Compound	Functional	Interfacial energy [J m-2]
AlP(001) with a NiZn overlayer	ML-r2SCAN meta-GGA	0.88
InP(001) with a Ta overlayer	ML-r2SCAN meta-GGA	-0.46
β-Ga₂O₃(-201) with an AuPb₂ overlayer	ML-r2SCAN meta-GGA	1.05
InGaP₂(110) with an Er overlayer	ML-r2SCAN meta-GGA	-3.59
α-Ga₂O₃(11-20) with a Zr overlayer	ML-r2SCAN meta-GGA	-6.21
BeTe(001) with an YNi overlayer	ML-r2SCAN meta-GGA	-0.75
Ho on AlN(0001)	ML-r2SCAN meta-GGA	0.05
InGaP₂(001) with a Ta₂AlC overlayer	ML-r2SCAN meta-GGA	0.38
ZnO(0001) with a Ti₅Si₃ overlayer	ML-r2SCAN meta-GGA	-2.02
Si(001) with a La₄Rh₃ overlayer	ML-r2SCAN meta-GGA	-0.36
CdZnTe₂(001) with a Ti₂Ga₃ overlayer	ML-r2SCAN meta-GGA	0.78
W5Si3 on In2AsP(001)	ML-r2SCAN meta-GGA	1.34